Formula, Space group, Theory, Cohesive energy per atom [eV atom⁻¹]
PtO(SO4), P-1, ML-r2SCAN+rVV10, 4.29
In6GaSb2, P-62m, ML-r2SCAN, 2.49
Y6Si3Pd5Rh4, R-3m, ML-r2SCAN, 5.47
LaHgGaTe3, Cmcm, ML-r2SCAN+rVV10, 3.37
Ba3Re6MoC6N, C2, ML-r2SCAN, 6.48
Tl2Zn28P7HN7Cl17, I-42m, ML-r2SCAN+rVV10, 2.87
CZr9Zn2, P4/mmm, ML-r2SCAN, 5.37
Ni4As3Te5, R3, ML-r2SCAN+rVV10, 3.62
SrLa3Cu2O8, Amm2, ML-r2SCAN, 5.90
W3Pd, P4/nmm, ML-r2SCAN, 7.00
YSc4V6W2C11, Pm, ML-r2SCAN, 6.74
AgPS, I41cd, ML-r2SCAN, 3.17
Ta5TlGa2, I4/mcm, ML-r2SCAN, 5.95
Gd2HgSiO6, P42/nnm, ML-r2SCAN+rVV10, 6.04
Mg2LuGa3S8, R-3m, ML-r2SCAN, 4.11
Ba2BeSb2, Ibam, ML-r2SCAN, 3.55
Rb2TiO3, Cmcm, ML-r2SCAN, 5.08
LaN3, Immm, ML-r2SCAN+rVV10, 5.50
Y4CuBa12, Im-3m, ML-r2SCAN, 2.51
CaGaCu44Ge14, P4/m, ML-r2SCAN, 3.87
Ti6Zn2GaSbN12, Pmn21, ML-r2SCAN, 5.37
KRb2VSe2O2, P21/c, ML-r2SCAN, 4.06
Ba3Ga(BO3)3, R-3, ML-r2SCAN, 6.20
Ba16Mn7ZnSn8Te35Se5, Cmc21, ML-r2SCAN+rVV10, 3.84
SrAlIrO6, P312, ML-r2SCAN, 5.24
Ca2WGa4Ni3, P-4m2, ML-r2SCAN, 4.03
Ca4AuIn3, Pmm2, ML-r2SCAN, 2.96
SrAl2, C2/m, ML-r2SCAN, 3.23
CaFe4Ga6, I-42m, ML-r2SCAN, 3.56
Hf12Sc3NbGe12C4, Cmmm, ML-r2SCAN, 6.21
CuAu4Zn3, I4/mmm, ML-r2SCAN, 2.93
Hf3MoC4, P-6m2, ML-r2SCAN, 7.68